# ML estimates for materials that may not exist (not calculations)

With ML-r2SCAN meta-GGA, we obtain for the AlPb/a-SiO2 interface (remark: a learned potential made the glass) a unrelaxed work of separation of 0.13 J/m².

With ML-r2SCAN meta-GGA, we obtain for the Hf3Y/a-HfO2 interface (remark: a learned potential made the glass) a unrelaxed work of separation of 3.64 J/m².

With ML-r2SCAN meta-GGA, we obtain for CdNi on amorphous Al2O3 with 7 O/nm² between them (remark: a learned potential made the glass) a unrelaxed work of separation of 2.40 J/m².

Calculations on IrTa on amorphous HfO2 with ML-r2SCAN meta-GGA (remark: a learned potential made the glass) yield a unrelaxed work of separation of 3.47 J/m².

With ML-r2SCAN meta-GGA, we obtain for the Re3Lu/a-SiO2 interface (remark: a learned potential made the glass) a unrelaxed work of separation of 2.30 J/m².

With ML-r2SCAN meta-GGA, we obtain for crystalline PtTi on amorphous Al2O3 with 7 O/nm² between them (remark: a learned potential made the glass) a unrelaxed work of separation of 3.06 J/m².

Calculations on the crystalline Mo3Ru/a-Al2O3 interface, with 4.5 interfacial O atoms per nm² with ML-r2SCAN meta-GGA (remark: a learned potential made the glass) yield a unrelaxed work of separation of 2.11 J/m².

With ML-r2SCAN meta-GGA, we obtain for the crystalline ZrTa/a-Al2O3 interface (remark: a learned potential made the glass) a unrelaxed work of separation of 3.72 J/m².

With ML-r2SCAN meta-GGA, we obtain for the Cd3Os/a-SiO2 interface (remark: a learned potential made the glass) a unrelaxed work of separation of 0.17 J/m².

With ML-r2SCAN meta-GGA, we obtain for the BaPd/a-ZrO2 interface, with 7 interfacial O atoms per nm² (remark: a learned potential made the glass) a unrelaxed work of separation of 2.82 J/m².

Calculations on crystalline Pt3Nb on amorphous HfO2 with ML-r2SCAN meta-GGA (remark: a learned potential made the glass) yield a unrelaxed work of separation of 3.00 J/m².

Calculations on Ni3Co on amorphous HfO2 with ML-r2SCAN meta-GGA (remark: a learned potential made the glass) yield a unrelaxed work of separation of 2.01 J/m².

With ML-r2SCAN meta-GGA, we obtain for the crystalline Hf3WC4/a-ZrO2 interface, with 2 interfacial O atoms per nm² (remark: a learned potential made the glass) a unrelaxed work of separation of 4.16 J/m².

With ML-r2SCAN meta-GGA, we obtain for the In3Ti/a-ZrO2 interface, with 7 interfacial O atoms per nm² (remark: a learned potential made the glass) a unrelaxed work of separation of 3.06 J/m².

Calculations on crystalline HfW on amorphous HfSiO4 with ML-r2SCAN meta-GGA (remark: a learned potential made the glass) yield a unrelaxed work of separation of 2.94 J/m².

Calculations on the TiY/a-HfO2 interface with ML-r2SCAN meta-GGA (remark: a learned potential made the glass) yield a unrelaxed work of separation of 3.89 J/m².

Calculations on the SiTi/a-ZrO2 interface with ML-r2SCAN meta-GGA (remark: a learned potential made the glass) yield a unrelaxed work of separation of 2.39 J/m².

With ML-r2SCAN meta-GGA, we obtain for the Al3Ta/a-SiO2 interface (remark: a learned potential made the glass) a unrelaxed work of separation of 0.75 J/m².

With ML-r2SCAN meta-GGA, we obtain for the WSn/a-HfSiO4 interface (remark: a learned potential made the glass) a unrelaxed work of separation of 0.21 J/m².

With ML-r2SCAN meta-GGA, we obtain for CaNi on amorphous HfSiO4 (remark: a learned potential made the glass) a unrelaxed work of separation of 2.09 J/m².

With ML-r2SCAN meta-GGA, we obtain for the La3Sr/a-Al2O3 interface (remark: a learned potential made the glass) a unrelaxed work of separation of 2.86 J/m².

With ML-r2SCAN meta-GGA, we obtain for the crystalline Ti3ZrN4/a-HfSiO4 interface (remark: a learned potential made the glass) a unrelaxed work of separation of 1.14 J/m².

Calculations on the crystalline RuW/a-HfO2 interface with ML-r2SCAN meta-GGA (remark: a learned potential made the glass) yield a unrelaxed work of separation of 2.66 J/m².

With ML-r2SCAN meta-GGA, we obtain for Tl3Mg on amorphous SiO2 (remark: a learned potential made the glass) a unrelaxed work of separation of 0.36 J/m².

Calculations on the largely disordered TiMg/a-HfO2 interface with ML-r2SCAN meta-GGA (remark: a learned potential made the glass) yield a unrelaxed work of separation of 3.26 J/m².

With ML-r2SCAN meta-GGA, we obtain for the AgGa/a-HfO2 interface (remark: a learned potential made the glass) a unrelaxed work of separation of 0.68 J/m².

Calculations on the Al3Cd/a-HfO2 interface, with 2 interfacial O atoms per nm² with ML-r2SCAN meta-GGA (remark: a learned potential made the glass) yield a unrelaxed work of separation of 2.58 J/m².

Calculations on MnMo on amorphous ZrO2 with ML-r2SCAN meta-GGA (remark: a learned potential made the glass) yield a unrelaxed work of separation of 3.00 J/m².

Calculations on crystalline MoScN2 on amorphous Al2O3 with 7 O/nm² between them with ML-r2SCAN meta-GGA (remark: a learned potential made the glass) yield a unrelaxed work of separation of 2.98 J/m².

With ML-r2SCAN meta-GGA, we obtain for the largely disordered Hf3Ta/a-Al2O3 interface, with 2 interfacial O atoms per nm² (remark: a learned potential made the glass) a unrelaxed work of separation of 3.71 J/m².

With ML-r2SCAN meta-GGA, we obtain for Sr3Sn on amorphous Al2O3 with 7 O/nm² between them (remark: a learned potential made the glass) a unrelaxed work of separation of 2.54 J/m².

Calculations on the Au3Mg/a-ZrO2 interface, with 4.5 interfacial O atoms per nm² with ML-r2SCAN meta-GGA (remark: a learned potential made the glass) yield a unrelaxed work of separation of 3.75 J/m².